Estimated by a model fitted to DFT

crystal; space group; system; method; remark; result
diamond-cubic C; -; As_i migration, +1 charge state; ML-estimated r²SCAN; -; migration barrier 4.52 eV
anatase TiO2; -; Co-H pair (Co_i–H_i); ML-estimated HSE; -; pairing energy (> 0 is attractive) for (Co_i–H_i)^3+ from Co_i^2+ + H_i^+ -0.18 eV
monoclinic HfO2; P21/c; Be-Sn pair (Be_Hf–Sn_Hf); estimated HSE; -; pairing energy (> 0 is attractive) for (Be_Hf–Sn_Hf)^4- from Be_Hf^2- + Sn_Hf^2- -0.16 eV
sinoite (Si2N2O); -; Li-H pair (Li_Si–H_i); estimated HSE; shallow levels aren't counted; donor level (0/+) above E_v 0.49 eV
ordered zinc-blende SiGe; -; Sn_i migration, +1 charge state; ML-estimated r²SCAN; -; migration barrier 1.42 eV
low quartz (SiO2); -; Al-N pair (Al_Si–N_O); ML-predicted HSE; shallow levels aren't counted; triple donor level (2+/3+) below E_c 7.25 eV
zinc-blende ZnS; F-43m; As-F pair (As_S–F_i); ML-predicted HSE; shallow levels aren't counted; acceptor level (-/0) below E_c 1.95 eV
diamond cubic Si; Fd-3m; P on Si's site next to interstitial Mn; ML-predicted HSE; -; pairing energy (> 0 is attractive) for (P_Si–Mn_i)^0 from P_Si^+ + Mn_i^0 + e⁻ 0.38 eV
alpha-Al2O3; R-3c; As on Al's site next to interstitial O; surrogate HSE; shallow levels aren't counted; transition level (2-/0) above E_v 4.85 eV
cubic GaP; -; Na-Si pair (Na_Ga–Si_Ga); ML-predicted HSE; -; pairing energy (> 0 is attractive) for (Na_Ga–Si_Ga)^- from Na_Ga^2- + Si_Ga^+ 0.82 eV
InP; F-43m; Mn migration by the interstitial mechanism, zinc-blende, charge +1; ML-predicted HSE; -; migration barrier 0.72 eV
4H-SiC; P63mc; Cl on Si's site next to Sn on Si's site; ML-predicted HSE; -; pairing energy (> 0 is attractive) for (Cl_Si–Sn_Si)^- from Cl_Si^- + Sn_Si^0 0.22 eV
wurtzite AlN; P63mc; Be on Al's site next to interstitial Co; ML-predicted HSE; -; pairing energy (> 0 is attractive) for neutral pair from neutral constituents 4.84 eV
monoclinic Ga2O3; -; Al-Fe pair (Al_Ga–Fe_Ga); ML-predicted HSE; shallow levels aren't counted; acceptor level (-/0) above E_v 3.78 eV
fcc Pt; -; vacancy-mediated vanadium diffusion on the Pt sublattice; surrogate r²SCAN; -; migration barrier 1.24 eV
MgO; Fm-3m; Ge on Mg's site next to interstitial Mn; ML-HSE; shallow levels aren't counted; double acceptor level (2-/-) above E_v 6.06 eV